1. tetragonal MnPa2O6 in No. 136: ML-r2SCAN+U electron band mass 14 mₑ
2. Pr2Be2GeO7 in Pmm2: ML-r²SCAN electron band mass 0.6 mₑ
3. triclinic Rb2AgGa4O14·2H2O in No. 2: ML-r²SCAN electron band mass 13 mₑ
4. rhombohedral La6Ge3I3BrCl2 in No. 146: ML-r2SCAN+rVV10 electron band mass 0.5 mₑ
5. monoclinic Sr16Ni15PdO48 in No. 8: ML-r2SCAN+U electron band mass 10 mₑ
6. rhombohedral Ag3TeSe3Cl in No. 160: ML-r2SCAN+rVV10 electron band mass 0.4 mₑ
7. monoclinic CsRb2K3Cl6 in No. 12: ML-r²SCAN electron band mass 0.4 mₑ
8. monoclinic Gd2TeSeI2 in No. 6: ML-r2SCAN+rVV10 electron band mass 3 mₑ